Output of a DFT surrogate for known or invented materials

When InCa2Hf2F15 (space group R3c, no. 161) is calculated with ML-PBE0, the static dielectric constant is 7.4.
We ran ML-DFT (r2SCAN) on VMn2Ir (space group Fm-3m, no. 225) and found that its average linear thermal expansion coefficient at 300 K is 9.4 ppm/K.